Estimated by a model fitted to DFT

I4/mcm Fe2B(001) on Pnma Ru2Si(010) | ML-r2SCAN+rVV10 | work of separation W_sep: 4.67 J/m²
Rb₂Se(111) covered by TiTe₂(0001) | ML-r2SCAN+rVV10 (remark: this method failed a lab check: work of separation) | work of separation W_sep: 0.25 J/m²
B₆As(101̄1) covered by RbNdSe₂(101̄4) | ML-r2SCAN+rVV10 | work of separation W_sep: 0.98 J/m²
AlSb(111)B covered by hexagonal NbN(101̄0) | ML-r2SCAN+rVV10 (remark: this method failed a lab check: work of separation) | work of separation W_sep: 0.87 J/m²
hexagonal NbN(101̄2) covered by NbIr(101) | ML-r2SCAN+rVV10 | work of separation W_sep: 4.05 J/m²
PtTe(0001) covered by Ta(110) | ML-r2SCAN+rVV10 | work of separation W_sep: 2.4 J/m²
Ni₂In₃(0001) covered by SrSn(010) | ML-r2SCAN+rVV10 | work of separation W_sep: 1.1 J/m²
MgTi₂O₅(110) covered by Si₂N₂O(110) | ML-r2SCAN+rVV10 | work of separation W_sep: 2.07 J/m²